Within ML-r2SCAN+rVV10, Ba2Sr2H2BrClO2 (P1, no. 1) (for T = 300 K) is found to have a κ_lat without phonon-isotope scattering of 1.8 W/m·K.
Within ML-HSE06 on a learned potential's paths, interstitial Sb (Sb_i) diffusion in Ca4AuSb3 (P-1, no. 2) (path: the easiest) is found to have a migration energy barrier of 0.6 eV.
CsCdBr3 (P6_3/mmc, no. 194) (for T = 300 K) was studied in ML-r2SCAN+U, where its κ_lat without phonon-isotope scattering equals 0.5 W/m·K.
Within ML-HSE, BaSrDy4O8 (Pmc21) is found to have an optical permittivity ε_opt of 3.8.
a (100)-oriented Zr2WO7 surface (P2_1, no. 4) was studied in ML-r2SCAN+rVV10, where its valence band maximum below the vacuum level equals 8.0 eV.
Ag4AlF7 (C2/m, no. 12) was studied in ML-r²SCAN, where its hole effective mass equals 7 m₀.
the a-SiO2/samarium oxide/a-HfO2 heterostructure with an interlayer cation sheet density of 3.6×10¹⁴ cm⁻² was studied in ML-r²SCAN (remark: a learned potential made the glass; this method failed a lab check; the HfO2 is largely crystalline), where its gate threshold voltage shift equals -0.49 V.
WIr3 on a GaN(10-10) substrate was studied in ML-r2SCAN with HSE06 band edges (remark: this method failed a lab check), where its n-type Schottky barrier equals 1.2 eV.